Rough figures, taken from calculations and perturbed at random.

For Se incorporated on Ge or Si sites at the boundary between the Si0.75Ge0.25 layer and the underlying Si(110) (2D concentration of 1.19×10¹⁴ atoms per cm²) (remark: the alloy is an ordered stand-in), the energy of segregation from the silicon interior to the interface expected from approximate HSE06 is -0.1 eV.
For the metastable (1-/2-) defect level below the bottom of the conduction band for Ag on Zn's site next to interstitial H in zinc-blende ZnS (F-43m), the approximate HSE06 value is about 1.2 eV.
For reference, the approximate LDA (Quantum ESPRESSO, on a learned potential's structure, mesh ang: 32) ΔE_seg per defect for a (10-12) grain boundary in Ru with S substituted at the small-volume site is about -2.1 eV.
Based on approximate r2SCAN, the lowest site segregation energy ΔE_seg for the Ta(Mn) alloy at 400 K is estimated at about -0.9 eV.
With the approximate r2SCAN with HSE06 band edges functional, the hole injection barrier for Pt3In on Ga2AsSb (001) (remark: this method failed its lab check) works out to about 0.40 eV.
The metastable (2+/1+) defect level below the bottom of the conduction band that approximate HSE06 assigns to N replacing O next to the O vacancy (NO–VO) in c-indium oxide is about 1.74 eV.
Approximate HSE06 (0/1-) defect level below the bottom of the conduction band for Zr on Hf's site next to Zr on Hf's site in HfO2 (Pca21): about 0.0 eV.
If you need the (1-/2-) defect level above the top of the valence band for N on O's site next to a vacancy of O in monoclinic ZrO2 (P21/c) (remark: at or just beyond a band edge in HSE06), approximate PBE0 gives about 5.52 eV.
The approximate r2SCAN (Ansatz, on a learned potential's structure, mesh ang: 32) ΔE_seg per defect for a Σ = 5 (310) boundary in tungsten containing boron in interstitial void 1 is -4.94 eV.
The E_rel (lowest found at r = 4.37 Å, q = +1, zero at the nearest pair) for Sc replacing Al next to Ti replacing Al (ScAl–TiAl) in AlN (aluminum nitride), according to approximate r2SCAN, is about -0.10 eV.
Using approximate r2SCAN, we find that the ΔE_seg per defect for the C-doped Cu Σ3(112) grain boundary (interstitial site 1) is about -0.6 eV.
In approximate r2SCAN, the hole barrier from Si0.5Ge0.5 into Ge associated with the heterojunction formed by Si0.5Ge0.5 on (001)-oriented Ge (remark: the alloy is an ordered stand-in) is about -0.03 eV.
Density functional theory with approximate HSE06 + SOC puts the electron barrier from the first layer into the second layer for Al0.75Ga0.25As0.1875Sb0.8125/InAs, strained to AlP0.125Sb0.875 (001) at -1.21 eV.
For vacancy-assisted diffusion of substitutional C on O sites in ZnO (zinc oxide) (neutral charge state), approximate HSE06 gives the energy of the highest saddle point for an impurity jump as about 0.5 eV.
Approximate HSE06 + SOC | Sb replacing Ge in layer 1 at an amorphous Ti0.33(Si,Ge)0.67 contact to Si0.5Ge0.5 (sample 2, site 3, nearest neighbours: 1 Ti, 2 Ge, 1 Si) | electron Schottky barrier shift ΔφBn | -0.4 eV
We report the approximate HSE06 complex binding energy (positive means attraction) for S_O^× + Sr_Hf′′ -> (S_O–Sr_Hf)′′ for S replacing O next to Sr replacing Hf (SO–SrHf) in monoclinic hafnium oxide as 0.77 eV.
Modelling Ni interstitial migration in β-gallium oxide (C2/m, #12, 1+ charge state, unpaired electrons: 1) with approximate r2SCAN, one finds that the activation barrier for 3D migration (upper bound) is 1.66 eV.
